Surrogate-model predictions

{"compound": "DyH2(111) [Fm-3m]/HoRh(111) [Pm-3m] interface", "method": "ML-r2SCAN+rVV10", "interfacial work of separation [J/m2]": 2.08}
{"compound": "Hf2S(0001) [P6_3/mmc]/TiB(210) [Pnma] interface", "method": "ML-r2SCAN+rVV10", "interfacial work of separation [J/m2]": 3.79}
{"compound": "MoGe2(001) [Pnma]/WTe2(001) [Pmn2_1] interface", "method": "ML-r2SCAN+rVV10", "interfacial work of separation [J/m2]": 1.26}
{"compound": "Fd-3m MgAl2O4(111) on R-3m Ba3V2O8(0001)", "method": "ML-r2SCAN+rVV10", "interfacial work of separation [J/m2]": 2.26}
{"compound": "NdGa2(10-12) [P6/mmm]/CdZnTe2(001) [P-4m2] [zincblende (100)] interface", "method": "ML-r2SCAN+rVV10", "remark": "this method failed a lab check: work of separation", "interfacial work of separation [J/m2]": 1.57}
{"compound": "Im-3m W(100) on P4/mmm MnGa(001)", "method": "ML-r2SCAN+rVV10", "interfacial work of separation [J/m2]": 4.9}
{"compound": "I4/mmm Y2BiO2(001) on Pnma Ca2Si(001)", "method": "ML-r2SCAN+rVV10", "remark": "this method failed a lab check: work of separation", "interfacial work of separation [J/m2]": 1.41}
{"compound": "Pt2B(0001) [P6_3/mmc]/GaF3(10-14) [R-3c] interface", "method": "ML-r2SCAN+rVV10", "remark": "this method failed a lab check: work of separation", "interfacial work of separation [J/m2]": 0.62}
{"compound": "P63/m Sr3GaN3(0001) on P-3m1 CaMg2As2(0001)", "method": "ML-r2SCAN+rVV10", "interfacial work of separation [J/m2]": 1.83}
{"compound": "Au(100) [Fm-3m]/SrBiO3(010) [P2_1/c] interface", "method": "ML-r2SCAN+rVV10", "remark": "this method failed a lab check: work of separation", "interfacial work of separation [J/m2]": 1.25}
{"compound": "P4/mmm TiAl(101) on Fm-3m Cs2TeBr6(111)", "method": "ML-r2SCAN+rVV10", "remark": "this method failed a lab check: work of separation", "interfacial work of separation [J/m2]": 1.13}
{"compound": "ZrW2(100) [Fd-3m]/FePt(100) [P4/mmm] interface", "method": "ML-r2SCAN+rVV10", "interfacial work of separation [J/m2]": 5.1}